Machine-learning estimates, not calculations

W(100) (Im3̄m) deposited on YPd₃(100) (Pm3̄m); surrogate r²SCAN+rVV10; W_sep: 4.6 J m⁻²
Ni₂In₃(011̄1) (P3̄m1) deposited on ErSb(100) (Fm3̄m); surrogate r²SCAN+rVV10; W_sep: 1.3 J m⁻²
V₃Sn(111) (Pm3̄n) deposited on Cu(111) (Fm3̄m); surrogate r²SCAN+rVV10; W_sep: 3.3 J m⁻²
ZrRh₃(100) (Pm3̄m) deposited on TaRu(101) (P4/mmm); surrogate r²SCAN+rVV10; W_sep: 5.1 J m⁻²
ZrSiSe(001) (P4/nmm) deposited on MgCu₂(100) (Fd3̄m); surrogate r²SCAN+rVV10; W_sep: 1.2 J m⁻²
NiSb(101̄1) (P6₃/mmc) deposited on RhSi(110) (P2₁3); surrogate r²SCAN+rVV10; W_sep: 2.3 J m⁻²
Ir₂Si(010) (Pnma) deposited on LaCrO₃(100) (Pnma); surrogate r²SCAN+rVV10 (remark: this method failed a lab check: work of separation); W_sep: 2.1 J m⁻²
YSi₂(101) (I4₁/amd) deposited on Ga(001) (Cmce); surrogate r²SCAN+rVV10; W_sep: 1.6 J m⁻²
RhTe(101̄1) (P6₃/mmc) deposited on NbRh₃(100) (Pm3̄m); surrogate r²SCAN+rVV10; W_sep: 3.4 J m⁻²
ThN(111) (Fm3̄m) deposited on K₂PdCl₆(110) (Fm3̄m); surrogate r²SCAN+rVV10 (remark: this method failed a lab check: work of separation); W_sep: 2.8 J m⁻²
Au(001)/CrB-structured YSi(111); surrogate r²SCAN+rVV10 (remark: this method has passed no lab check, and failed one on pairs that react); W_sep: 2.5 J m⁻²
SrPd₅(101̄0) (P6/mmm) deposited on Pr(0001) (P6₃/mmc); surrogate r²SCAN+rVV10; W_sep: 3.7 J m⁻²
BaMoO₃(110) (Pm3̄m) deposited on AlP(110) (F4̄3m); surrogate r²SCAN+rVV10 (remark: this method failed a lab check: work of separation); W_sep: 1.8 J m⁻²
P63/mcm Zr5Al3C(0001) on P4/mmm FePt(100); surrogate r²SCAN+rVV10; W_sep: 4.1 J m⁻²
Pt(001)/olivine-structured BeAl₂O₄(100); surrogate r²SCAN+rVV10 (remark: this method failed a lab check: a work of adhesion's change between two substrates); W_sep: 1.8 J m⁻²
Ag(110) (Fm3̄m) deposited on YF₃(010) (Pnma); surrogate r²SCAN+rVV10 (remark: this method failed a lab check: work of separation); W_sep: 0.4 J m⁻²
P6/mmm BaAg5(10-10) on P63/mmc BaAgP(10-10); surrogate r²SCAN+rVV10 (remark: this method failed a lab check: work of separation); W_sep: 0.9 J m⁻²
MoSe₂(0001) (P6₃/mmc) deposited on BaAu₂P₄(011) (Fddd); surrogate r²SCAN+rVV10; W_sep: 0.4 J m⁻²
NaLuS₂(101̄4) (R3̄m) deposited on LiCoO₂(101̄4) (R3̄m); surrogate r²SCAN+rVV10; W_sep: 0.6 J m⁻²
CuTe(001) (Pmmn) deposited on GaN(101̄0) (P6₃mc); surrogate r²SCAN+rVV10 (remark: this method failed a lab check: work of separation); W_sep: 0.4 J m⁻²
Mn₅Ge₃(101̄0) (P6₃/mcm) deposited on ScNi₂(100) (Fd3̄m); surrogate r²SCAN+rVV10; W_sep: 3.3 J m⁻²
ScSi(010) (Cmcm) deposited on Mo₃Ge(100) (Pm3̄n); surrogate r²SCAN+rVV10; W_sep: 2.9 J m⁻²
P63/mcm Zr5Si3(0001) on Fm-3m VH2(111); surrogate r²SCAN+rVV10; W_sep: 2.6 J m⁻²
PrN(100) (Fm3̄m) deposited on TiO₂(112) (I4₁/amd); surrogate r²SCAN+rVV10; W_sep: 1.3 J m⁻²